These calculated values have been blurred a little, so none is exact

## α-aluminum(III) oxide (space group R-3c, No. 167), Hf-La pair (HfAl–LaAl)
approximate HSE06 results
remark: some electrons of Hf_Al–La_Al(-2) may be the host's own; the host may rearrange around Hf_Al–La_Al(-2); some electrons of Hf_Al(-2) may be the host's own
complex binding energy (energy released on pairing) for (Hf_Al–La_Al)^{2-} from Hf_Al^{2-} + La_Al^{0}: 0.71 eV

## monoclinic ZrO2 (space group P21/c), Sr on Zr's site next to a vacancy of O
approximate HSE06 results
charge-state transition level (0/-) referenced to the VBM: 4.03 eV

## wurtzite gallium mononitride (space group P63mc, No. 186), Mg-Mn pair (MgGa–MnGa)
approximate HSE06 results
complex binding energy (energy released on pairing) for (Mg_Ga–Mn_Ga)^{+} from Mg_Ga^{-} + Mn_Ga^{2+}: 0.95 eV

## 4H-carborundum (space group P63mc, No. 186), C-N pair (C_i–N_i)
approximate HSE06 results
remark: N_i can rearrange into a lower defect
complex binding energy (energy released on pairing) for neutral pair from neutral constituents: 3.52 eV